# Machine-learning estimates for known or invented materials

ML-DFT-r2SCAN run on HoPdGa2 in Cmcm, (011) surface finished: E_surf = 1.37 J m⁻²
ML-r2SCAN+rVV10 run on La3Pd3Bi4 in I-43d, (611) surface finished: E_surf = 1.05 J m⁻²
ML-DFT-r2SCAN run on rhombohedral ordered Ti0.75Zr0.25O2 (11-23) surface in R32, rhombohedral finished: E_surf = 1.07 J m⁻²
ML-r2SCAN+rVV10 run on C14 Os2La (0001) surface finished: E_surf = 1.84 J m⁻²
ML-DFT-r2SCAN run on TiV2Si in Ama2, (100) surface finished: E_surf = 2.20 J m⁻²
ML-r2SCAN+rVV10 run on monoclinic TiBaO3 (31-1) surface in C2/m, monoclinic finished: E_surf = 0.83 J m⁻²
ML-r2SCAN+rVV10 run on orthorhombic Ga4MgS7 (110) surface in Pmn21, orthorhombic finished: E_surf = 0.58 J m⁻²
ML-DFT-r2SCAN run on tetragonal PbMg3 (120) surface in P42/n, tetragonal finished: E_surf = 0.55 J m⁻²
ML-r2SCAN+rVV10 run on tetragonal BiGa2S (110) surface in P-4m2, tetragonal finished: E_surf = 0.35 J m⁻²
ML-DFT-r2SCAN run on Ta3Fe2CoGe2B in P-62m, (10-10) surface finished: E_surf = 2.45 J m⁻²
ML-r2SCAN+U run on rhombohedral MnCoLa2O6 (11-20) surface finished: E_surf = 1.28 J m⁻²
ML-DFT-r2SCAN run on hexagonal RhNiMg (11-24) surface in P63/mmc, hexagonal finished: E_surf = 1.73 J m⁻²
ML-DFT-r2SCAN run on orthorhombic ordered Ge0.75Si0.25O2 (011) surface in Pmmm, orthorhombic finished: E_surf = 1.24 J m⁻²
ML-DFT-r2SCAN run on Hf6Sn2O in P4/mnc, (201) surface finished: E_surf = 1.47 J m⁻²
ML-DFT-r2SCAN run on Fe3Pt2Au in P4/mmm, (111) surface finished: E_surf = 1.86 J m⁻²
ML-DFT-PBEsol run on orthorhombic AlMn9Nb3W2 (110) surface in Imma, orthorhombic finished: E_surf = 3.31 J m⁻²
ML-DFT-r2SCAN run on monoclinic Hf3Sc2Ge4 (100) surface in P21/c, monoclinic finished: E_surf = 1.42 J m⁻²
ML-r2SCAN+rVV10 run on monoclinic Zn2Pd4Pa3 (001) surface in C2/m, monoclinic finished: E_surf = 1.68 J m⁻²
ML-DFT-r2SCAN run on monoclinic La4Na3KS8 (101) surface in P21, monoclinic finished: E_surf = 0.50 J m⁻²
ML-DFT-r2SCAN run on MnSn in P213, (210) surface finished: E_surf = 0.74 J m⁻²
ML-DFT-r2SCAN run on monoclinic ordered MgIn0.5Ga1.5 (110) surface in C2/c, monoclinic finished: E_surf = 0.57 J m⁻²
ML-DFT-r2SCAN run on monoclinic NiGeO3 (100) surface in C2/c, monoclinic finished: E_surf = 1.00 J m⁻²
ML-r2SCAN+rVV10 run on cubic SiF4 (100) surface in I-43m, cubic finished: E_surf = 0.12 J m⁻²
ML-DFT-r2SCAN run on Pd2Te3Se in P63mc, (10-10) surface finished: E_surf = 0.37 J m⁻²